ML-r²SCAN with HSE06 band edges predicts that S vacancy in La3LuBeS7 (P63) (in the growth that favours it most) (remark: further charges may be stable) has a formation energy with the Fermi level at midgap of 0.10 eV.